Learned estimates of DFT results (not simulated directly):

[ML-r²SCAN with HSE06's shift] amorphous 81.7SiO2·9.5B2O3·8.9Y2O3 (remark: a learned potential made the glass; this method failed a lab check): predicted Tauc gap = 6.77 eV
[ML-r2SCAN] Mo2Be17 (space group P-31c): formation energy = -0.12 eV per atom
[ML-r2SCAN] Sr3CaIn5Pt15 (space group P4/mmm), (110) surface: work function = 3.88 eV
[ML-HSE06] Na2SrMg2MnAt2O12 (space group No. 149): predicted band gap = 2.87 eV
[ML-r2SCAN] Zr59Ni32W9 metallic glass (remark: a learned potential made the glass; the modulus is about 15% above a fully relaxed glass's): Young's modulus = 81 GPa
[ML-r2SCAN] amorphous 47.2Al2O3·40SiO2·12.8La2O3 (remark: a learned potential made the glass): formation energy = -3.19 eV/atom
[ML-r2SCAN] Lu17Al8Si2PtO43 (space group P21): predicted band gap = 1.12 eV
[ML-r2SCAN] Hf2CoSi2 (space group No. 127): formation energy = -0.78 eV per atom